Estimates for ideal, clean interfaces

At the estimated r2SCAN+rVV10 level, P-6m2 MoC(10-11)/Pm-3m RuAl(111) shows a work of separation of 5.14 J/m².
According to estimated r2SCAN+rVV10, Fm-3m ZrN(100) on P43212 Y2Ge2O7(001) (remark: this method failed a lab check: work of separation) has a work of separation of 1.79 J/m².
According to estimated r2SCAN+rVV10, I4/mmm La2BiO2(101)/Cmcm ScSi(010) has a work of separation of 1.6 J/m².
According to estimated r2SCAN+rVV10, a Ti(0001)/ζ-Fe2N-structured Mo2C(111) stack (remark: this method has passed no lab check, and failed one on pairs that react) has a work of separation of 4.9 J/m².
According to estimated r2SCAN+rVV10, Fm-3m Pt(111) on F-43m InSb(110) (remark: this method failed a lab check: work of separation) has a work of separation of 2.27 J/m².
At the estimated r2SCAN+rVV10 level, P6/mmm TiB2(10-12) on Pm-3m RbCaF3(110) (remark: this method failed a lab check: work of separation) shows a work of separation of 1.32 J/m².
According to estimated r2SCAN+rVV10, R3m Sb2TeSe2(0001)/Cmc21 Y3GaO6(110) has a work of separation of 0.42 J/m².
At the estimated r2SCAN+rVV10 level, P63/mmc Nb2AlC(0001)/Fm-3m Al(110) shows a work of separation of 3.71 J/m².
At the estimated r2SCAN+rVV10 level, P4/mmm NbIr(101)/Fddd TiSi2(111) shows a work of separation of 3.74 J/m².
At the estimated r2SCAN+rVV10 level, P-3m1 PtSe2(0001)/Pm-3m YPt3(111) shows a work of separation of 1.51 J/m².
At the estimated r2SCAN+rVV10 level, Fm-3m VH2(110)/Pa-3 PdAs2(110) shows a work of separation of 2.04 J/m².
At the estimated r2SCAN+rVV10 level, P42/mnm ZnF2(100)/I4/mmm Cs2HgO2(110) shows a work of separation of 0.47 J/m².
According to estimated r2SCAN+rVV10, Pn-3m Ag2O(110)/P4/nmm LaSF(001) has a work of separation of 1.16 J/m².
According to estimated r2SCAN+rVV10, F-43m ZnS(111)A/R-3m GeSb2Te4(0001) has a work of separation of 0.25 J/m².
According to estimated r2SCAN+rVV10, P-3m1 Co2AlSi2(01-11)/Fm-3m NiSi2(111) has a work of separation of 2.28 J/m².
According to estimated r2SCAN+rVV10, P4/nmm LaCuOS(001)/I-42d CuGaSe2(110) has a work of separation of 0.88 J/m².